Estimates for ideal, clean interfaces

RuAl(110) [Pm$\bar{3}$m]/KTbS$_2$(0001) [R$\bar{3}$m] by estimated r2SCAN+rVV10 (remark: this method failed a lab check: work of separation) → work of separation W$_{sep}$ 0.38 J m-2
P-3m1 BaMg2P2(0001) on Fm-3m Cs2TeBr6(111) by estimated r2SCAN+rVV10 → work of separation W$_{sep}$ 0.41 J m-2
PtSi(101) [Pnma]/ScGe(010) [Cmcm] by estimated r2SCAN+rVV10 → work of separation W$_{sep}$ 2.95 J m-2
TiC(100) [Fm$\bar{3}$m]/B$_2$O$_3$(01$\bar{1}$1) [P3$_1$21] by estimated r2SCAN+rVV10 (remark: this method failed a lab check: work of separation) → work of separation W$_{sep}$ 0.42 J m-2
Zr$_5$Te$_4$(110) [I4/m]/BaTiO$_3$(100) [P4mm] by estimated r2SCAN+rVV10 (remark: this method failed a lab check: work of separation) → work of separation W$_{sep}$ 1.32 J m-2
Fe$_4$N(111) [Pm$\bar{3}$m]/CdTe(110) [F$\bar{4}$3m] by estimated r2SCAN+rVV10 (remark: this method failed a lab check: work of separation) → work of separation W$_{sep}$ 1.78 J m-2
Cu(110) [Fm$\bar{3}$m]/CuS$_2$(110) [Pa$\bar{3}$] by estimated r2SCAN+rVV10 → work of separation W$_{sep}$ 2.06 J m-2
LaH$_2$(110) [Fm$\bar{3}$m]/TaO$_2$(100) [P4$_2$/mnm] by estimated r2SCAN+rVV10 → work of separation W$_{sep}$ 1.33 J m-2
P63/mmc ScAl3C3(0001) on Fm-3m Ba2MgWO6(111) by estimated r2SCAN+rVV10 → work of separation W$_{sep}$ 2.66 J m-2
I4/mmm Ba2ZnN2(001) on R-3m KYS2(10-14) by estimated r2SCAN+rVV10 → work of separation W$_{sep}$ 1.19 J m-2
Na(110) coating on Y$_2$Si$_2$O$_7$(110) (thortveitite type) by estimated r2SCAN+rVV10 (remark: this method failed a lab check: a work of adhesion's change between two substrates) → work of separation W$_{sep}$ 0.65 J m-2
I4/mmm In(110) on Pm-3m SrMnO3(100) by estimated r2SCAN+rVV10 (remark: this method failed a lab check: work of separation) → work of separation W$_{sep}$ 1.73 J m-2